1. BaZn2Ga6 (space group P6/mmm): ML-DFT (r2SCAN) modulus of rigidity 15.0 GPa